According to ML-r²SCAN+U, IrCsO4 [No. 88] has a modulus of rigidity of 7 GPa. At the ML-r²SCAN+rVV10 level, LaSc3AlV3O2 [I-42d] shows a modulus of rigidity of 57 GPa. According to ML-r²SCAN+rVV10, Si3Ge2 [No. 141] has a modulus of rigidity of 57 GPa. According to ML-DFT (r2SCAN), AcSnO3 [Pm-3m] has a modulus of rigidity of 55 GPa.